Estimates, from a fitted model

Columns: ML-estimated fundamental gap [eV]; ML-estimated formation enthalpy [eV/atom]
Sr3Bi1.94In0.06Te2S4: 0.9 -1.35
Sr0.25Ca0.75Nb2As2O11: 3.4 -2.39
Cu3O0.8As0.2S4 [#121]: 1.2 -0.29
AlLiP2Se6: 2.6 -0.61
Na6Hf2Mn6Si6S25: 2.7 -1.18
CaFe0.97Mn0.03SeO: 1.8 -1.86
Ag4Ba(ZrSe3)2: 1.1 -1.05
CsRhS3: 1.4 -0.80
Eu3Li2Si2Se7.99S0.01 [I-43d]: 2.2 -1.50
RbC8I2.58Br0.42N6 [#221]: 3.6 0.35
Au2Sr(SO4)2 [#166]: 3.4 -1.51
Ba4SnAs4: 0.69 -1.13
Rb2P2.9Ge0.1Se6: 1.9 -0.57
CaLa3Al2VO11: 3.1 -3.50
Cr0.25Fe0.75Co2O4: 1.3 -1.53
O11S2SrW2: 3.7 -2.03
In0.6Al0.4GaCu2Te4: 1.3 -0.37
GaAs0.88P0.12: 1.5 -0.43
LiSi3: 0.9 -0.08
CuEuS3Y: 1.9 -1.95
Cr(AgSe)3: 0.79 -0.32
Rb3Lu0.7Sb1.3Br9 [#164]: 2.6 -1.52
Ti0.25Mn2.75O2: 1.5 -1.62
K1.96Rb0.04Ga3CuSe6: 1.7 -0.95